Rough figures, taken from calculations and perturbed at random

Compound & Space group & System & Functional & Remark & Result \\
\hline
4H-SiC & - & complex of a fluorine atom occupying a carbon lattice site and a vacancy on the silicon sublattice & approximate HSE06 hybrid DFT & v_Si can rearrange into a lower defect & binding energy (positive if they attract) (F_C(+1) + v_Si(-1) → F_C–v_Si(0)) 4.59 eV \\
sapphire (Al$_2$O$_3$) & - & complex of a carbon atom occupying an oxygen lattice site and a chlorine atom occupying an oxygen lattice site & approximate HSE06 hybrid DFT & C_O–Cl_O(+7) has rearranged away from the named sites; C_O–Cl_O(+7) may not be converged; C_O–Cl_O(+5) may not be converged; the host may rearrange around C_O–Cl_O(+5); the host may rearrange around C_O–Cl_O(+7) & transition level above valence band (+7/+5) 0.25 eV \\
monoclinic HfO$_2$ & P2$_1$/c, no. 14 & complex of a lanthanum atom occupying a hafnium lattice site and a lutetium atom occupying a hafnium lattice site & approximate HSE06 hybrid DFT & the host may rearrange around La_Hf–Lu_Hf(+2); the host may rearrange around La_Hf–Lu_Hf(+1) & transition level above valence band (+2/+1) 0.09 eV \\
monoclinic ZrO2 & P21/c & C on O's site next to Si on Zr's site & approximate HSE06 hybrid DFT & - & transition level above valence band (+2/-2) 3.79 eV \\